Estimates for ideal, clean interfaces

{"formula": "cubic NiMnSb(100)/orthorhombic Sr3Sn2O7(100) interface", "xc": "estimated r2SCAN+rVV10", "remark": "this method failed a lab check: work of separation", "work of separation [J/m²]": 1.8}
{"formula": "tetragonal SrHCl(001)/orthorhombic Te2SO7(010) interface", "xc": "estimated r2SCAN+rVV10", "work of separation [J/m²]": 0.2}